Task: estimate the ML-r2SCAN+rVV10 result for AtLi [F-43m] (temperature: 300).
Answer: isotopically pure average lattice thermal conductivity at 300 K (r2SCAN, BTE) 2.93 W/m·K

Task: estimate the ML-r2SCAN+rVV10 result for ReSTe [F-43m].
Answer: isotopically pure average lattice thermal conductivity at 300 K (r2SCAN, BTE) 13.8 W/m·K

Task: estimate the ML-r2SCAN+rVV10 result for SrAl2Te2Se2 [Cccm] (at 300 K).
Answer: lattice thermal conductivity without isotope scattering 1.40 W/m·K

Task: estimate the ML-r2SCAN result for CuN2OSr3 [C2] (at 300 K).
Answer: lattice thermal conductivity without isotope scattering 4.4 W/m·K